Surrogate-model predictions

At the ML-r2SCAN+rVV10 level, cubic TiRu(111) covered by trigonal HfTe2(0001) shows a work of separation W_sep of 1.7 J/m^2.
According to ML-r2SCAN+rVV10, cubic CeO2(111) covered by cubic LaH2(110) (remark: this method failed a lab check: work of separation) has a work of separation W_sep of 1.8 J/m^2.
At the ML-r2SCAN+rVV10 level, tetragonal PbF4(001) covered by tetragonal KrF2(112) shows a work of separation W_sep of 0.2 J/m^2.
According to ML-r2SCAN+rVV10, cubic PtSn2(110) covered by WC-type MoP(0001) has a work of separation W_sep of 3.4 J/m^2.
At the ML-r2SCAN+rVV10 level, cubic Fe4N(111) covered by hexagonal Zr(0001) shows a work of separation W_sep of 4.7 J/m^2.
At the ML-r2SCAN+rVV10 level, orthorhombic V3B4(001) covered by monoclinic TaAs2(20-1) shows a work of separation W_sep of 3.5 J/m^2.
At the ML-r2SCAN+rVV10 level, L12 ScRh3(100) covered by hexagonal Ru(0001) shows a work of separation W_sep of 4.9 J/m^2.
According to ML-r2SCAN+rVV10, P6/mmm TaB2(10-12) on P-6m2 WC(10-10) has a work of separation W_sep of 3.9 J/m^2.
According to ML-r2SCAN+rVV10, Pm-3m PrMg(110) on Fd-3m HfMo2(110) has a work of separation W_sep of 3.1 J/m^2.
According to ML-r2SCAN+rVV10, P63/mmc Ti(10-11) on Pca21 HfO2(110) (remark: this method failed a lab check: work of separation) has a work of separation W_sep of 3.1 J/m^2.
At the ML-r2SCAN+rVV10 level, Pm-3m TmIn3(110) on P6/mmm TiB2(10-11) shows a work of separation W_sep of 2.3 J/m^2.
At the ML-r2SCAN+rVV10 level, a Pt(001) coating on fluorite-structured CdF2(111) (remark: this method failed a lab check: a work of adhesion's change between two substrates) shows a work of separation W_sep of 0.7 J/m^2.